Neural-network predictions (not calculations)

Compound; Space group; Functional; Density [g/cm³]
Ca2MgCu4Si3; P-4m2, No. 115; ML-DFT-r2SCAN; 4.38
FePt4S5; C2/m, No. 12; ML-DFT-HSE06; 9.4
CsRbCu2RaO4; Ima2, No. 46; ML-r2SCAN+rVV10; 6.05
SnSeO4; I4/mcm, No. 140; ML-r2SCAN+rVV10; 5.49
CeGaTe2Se; Pm, No. 6; ML-r2SCAN+rVV10; 5.83
MgZr2Al3; R-3m; ML-DFT-r2SCAN; 4.32
Mg2Au2Sr3; C2/m; ML-DFT-r2SCAN; 5.51
Li4Si3NiO7F; R3m, No. 160; ML-r2SCAN+U; 2.91
Er3BiS3O3; C2/m, No. 12; ML-r2SCAN+rVV10; 7.80
Ta2Ti3V4W18; P-3m1, No. 164; ML-DFT-r2SCAN; 16.0
LuGa3Fe2; P31m, No. 157; ML-DFT-r2SCAN; 8.62
Ca2MnAl2Sb3O13; P2_1/m, No. 11; ML-r2SCAN+U; 4.98